Machine-learning estimates, not calculations

Calculations on Al on C's site next to Se on Si's site in 3C-SiC (F-43m) with estimated DFT-HSE06 yield a binding energy (positive if they attract) (between neutral defects) of 2.62 eV.